Estimates for ideal, clean interfaces

Q: What does ML-estimated r2SCAN+rVV10 give for hexagonal Sr3GaN3(0001) on orthorhombic CoAsS(010)?
A: The ideal work of separation is 0.79 J m-2.